Values estimated by a neural network

ML-r2SCAN+rVV10 run on monolayer BiOCl/Ta (111) interface finished: unrelaxed work of separation W_sep = 0.9 J/m2